Estimated by a model fitted to DFT

Calculations on half-Heusler LiAlSi(110) covered by tetragonal ZnGeAs2(101) with ML-estimated r²SCAN+rVV10 yield a work of separation of 1.02 J/m².